Estimated by a model fitted to DFT

I4/mcm Zr2Ni(110) on R-3m TlBiTe2(01-12) by ML-predicted r2SCAN+rVV10 (remark: this method failed a lab check: work of separation) → work of separation 2.31 J/m²
film of NbGa3(001) on triclinic HfZrO4(001) [baddeleyite (001)] by ML-predicted r2SCAN+rVV10 (remark: this method failed a lab check: work of separation) → work of separation 1.88 J/m²
film of ScAl3(100) on MoSi2(110) by ML-predicted r2SCAN+rVV10 → work of separation 2.94 J/m²
P4/mcc NbTe4(110) on Pbcn W2C(101) by ML-predicted r2SCAN+rVV10 → work of separation 2.43 J/m²
film of InP(110) on CaMg2Bi2(0001) by ML-predicted r2SCAN+rVV10 → work of separation 0.87 J/m²
P-62m Pd2Si(0001) on Fd-3m LaPt2(111) by ML-predicted r2SCAN+rVV10 → work of separation 2.91 J/m²
film of AuSn4(010) on SrMg(100) by ML-predicted r2SCAN+rVV10 → work of separation 1.58 J/m²
film of Pt(100) on AgGaSe2(101) by ML-predicted r2SCAN+rVV10 (remark: this method failed a lab check: work of separation) → work of separation 2.19 J/m²
Cmcm VB(010) on F-43m YNiBi(100) by ML-predicted r2SCAN+rVV10 (remark: this method failed a lab check: work of separation) → work of separation 2.86 J/m²
P21/c MoO2(10-1) on P42/mnm MgF2(110) by ML-predicted r2SCAN+rVV10 (remark: this method failed a lab check: work of separation) → work of separation 1.07 J/m²
P-6m2 LiPd(10-10) on Pm-3m TbMg(110) by ML-predicted r2SCAN+rVV10 → work of separation 2.92 J/m²
film of PdCu3(100) on VH2(111) by ML-predicted r2SCAN+rVV10 → work of separation 2.71 J/m²